| formula | theory | remark | density [g/cm³] |
|---|---|---|---|
| amorphous Sb18Te66Se16 | ML-r²SCAN+rVV10 | a learned potential made the glass | 5.69 |
| a-SiO$_{2}$-P$_{2}$O$_{5}$-La$_{2}$O$_{3}$ (molar ratio 82.4:10.6:7.1) | ML-r²SCAN+rVV10 | a learned potential made the glass | 2.78 |
| amorphous Bi60Ta40 oxide | ML-r²SCAN+rVV10 | a learned potential made the glass | 8.43 |
| amorphous Fe91O9 oxynitride with 68% N | ML-r²SCAN+rVV10 | a learned potential made the glass | 5.31 |